# Properties predicted by machine learning for real and hypothetical materials (not simulated directly)

We ran ML-DFT (r2SCAN) on monoclinic Sr9La3Al2Zn10 (Cc, monoclinic) and found that its ħω_p (intraband, unscreened) is 1.69 eV.
We ran ML-DFT (r2SCAN) on rhombohedral Mg3TiTa3N8 (R-3m, rhombohedral) and found that its ħω_p (intraband, unscreened) is 3.20 eV.
We ran ML-DFT (r2SCAN) on tetragonal W2Sn5 (P4/mbm, tetragonal) and found that its ħω_p (intraband, unscreened) is 3.25 eV.
When Zr4Ga11Co2Ge2 (C2221) is calculated with ML-DFT (r2SCAN), the ħω_p (intraband, unscreened) is 3.31 eV.
We ran ML-DFT (r2SCAN) on tetragonal Sr7Sb3N2 (I4/mmm, tetragonal) and found that its ħω_p (intraband, unscreened) is 1.73 eV.
We ran ML-DFT (r2SCAN) on tetragonal MgNbSc (P4/nmm, tetragonal) and found that its ħω_p (intraband, unscreened) is 3.66 eV.
When hexagonal Ba8La16Zn7Au (P6/mmm, hexagonal) is calculated with ML-DFT (r2SCAN), the ħω_p (intraband, unscreened) is 1.66 eV.
We ran ML-DFT (r2SCAN) on tetragonal Pt6In2C (P4/mmm, tetragonal) and found that its ħω_p (intraband, unscreened) is 3.11 eV.
We ran ML-DFT (r2SCAN) on orthorhombic HfRhSi (Pnma, orthorhombic) and found that its ħω_p (intraband, unscreened) is 3.02 eV.
We ran ML-DFT (r2SCAN) on tetragonal MgRh4Sn6 (I-42m, tetragonal) and found that its ħω_p (intraband, unscreened) is 2.98 eV.
We ran ML-DFT (r2SCAN) on tetragonal Te5LaZn4 (P4/mmm, tetragonal) and found that its ħω_p (intraband, unscreened) is 2.84 eV.
When tetragonal NiRh4ZnIn2 (P4/mmm, tetragonal) is calculated with ML-DFT (r2SCAN), the ħω_p (intraband, unscreened) is 4.23 eV.
We ran ML-DFT (r2SCAN) on orthorhombic SmPtZn (Pnma, orthorhombic) and found that its ħω_p (intraband, unscreened) is 3.90 eV.
When Mn6Si2B (P-62m) is calculated with ML-DFT (r2SCAN), the ħω_p (intraband, unscreened) is 3.70 eV.
When monoclinic Au2Rh5ZnB2 (P2_1/c, monoclinic) is calculated with ML-DFT (r2SCAN), the ħω_p (intraband, unscreened) is 4.21 eV.
When orthorhombic VAuB3 (Cmcm, orthorhombic) is calculated with ML-DFT (r2SCAN), the ħω_p (intraband, unscreened) is 3.76 eV.